Calculated results with some random noise added

According to approximate HSE06, C at the O position paired with Si at the Hf position in monoclinic hafnia [P21/c, no. 14] (remark: C_O–Si_Hf(+6) has rearranged away from the named sites; C_O–Si_Hf(+6) may not be converged) has a (4+/6+) thermodynamic transition level above the valence band edge of 2.15 eV.